Estimates for ideal, clean interfaces

Q: What does surrogate r2SCAN+rVV10 give for tetragonal MnPd(001) deposited on hexagonal Ta4AlC3(0001)?
A: The ideal work of separation is 4.6 J/m^2.

Task: estimate the surrogate r2SCAN+rVV10 result for Fm-3m LaSb(100) on Fm-3m LaTe(100).
Answer: ideal work of separation 1.4 J/m^2

Task: estimate the surrogate r2SCAN+rVV10 result for Fm-3m HfN(100) on Pm-3m CoAl(110).
Answer: ideal work of separation 2.8 J/m^2

Q: What does surrogate r2SCAN+rVV10 give for Ce(111) in contact with Mo-terminated rhombohedral MoB2-structured MoB2(0001) (remark: this method has passed no lab check, and failed one on pairs that react)?
A: The ideal work of separation is 3.4 J/m^2.

Q: What does surrogate r2SCAN+rVV10 give for fcc Al(111) deposited on hexagonal AlB2(10-11)?
A: The ideal work of separation is 1.8 J/m^2.

Q: What does surrogate r2SCAN+rVV10 give for rock-salt TbAs(100) deposited on fcc Pb(100)?
A: The ideal work of separation is 0.7 J/m^2.

Q: What does surrogate r2SCAN+rVV10 give for hexagonal ScTe(10-10) deposited on rhombohedral Ba2NF(01-12) (remark: this method failed a lab check: work of separation)?
A: The ideal work of separation is 0.4 J/m^2.

Q: What does surrogate r2SCAN+rVV10 give for cubic ScAl3(100) deposited on hexagonal Ti(10-10)?
A: The ideal work of separation is 3.8 J/m^2.

Task: estimate the surrogate r2SCAN+rVV10 result for fcc Pd(110) deposited on wurtz-stannite AgCd2GaS4(100) (remark: this method failed a lab check: work of separation).
Answer: ideal work of separation 2.1 J/m^2

Task: estimate the surrogate r2SCAN+rVV10 result for fcc Cu(100) deposited on cubic NaCl(100) (remark: this method failed a lab check: work of separation).
Answer: ideal work of separation 0.4 J/m^2

Q: What does surrogate r2SCAN+rVV10 give for hexagonal MoTe2(0001) deposited on orthorhombic Sr2Si(100)?
A: The ideal work of separation is 0.6 J/m^2.

Task: estimate the surrogate r2SCAN+rVV10 result for Pm-3m Pd3Sn(100) on P63/mcm Zr5Al3C(10-10).
Answer: ideal work of separation 4.6 J/m^2